The (310) surface of SrTiF6 in I4/m was studied in ML-r2SCAN, where its ionization potential (IP) equals 9.45 eV.
Within ML-r2SCAN+rVV10, the (100) surface of GdWB4 in Pbam is found to have an ionization potential (IP) of 4.13 eV.
The (001) surface plane of Al1 Li2 Mn2 Ni1 O8 in P21, #4 was studied in ML-r2SCAN+U, where its ionization potential (IP) equals 6.12 eV.
The (100) surface of KRbAs2O4 in Cmc21 was studied in ML-r2SCAN, where its ionization potential (IP) equals 5.03 eV.
Within ML-r2SCAN+rVV10, the (0001) surface plane of rubidium silver nitride Rb3Ag3N2 in R-3m, #166 is found to have an ionization potential (IP) of 2.01 eV.
The (001) surface of BaSrSi4O4N4 in P1 was studied in ML-r2SCAN, where its ionization potential (IP) equals 4.00 eV.
The (11-23) surface plane of strontium tantalum oxide Sr3TaO5 in R3, #146 was studied in ML-PBEsol, where its ionization potential (IP) equals 2.39 eV.
The (001) surface of BaCaNdBiO6 in P-1 was studied in ML-r2SCAN (remark: 4f levels left out), where its ionization potential (IP) equals 4.54 eV.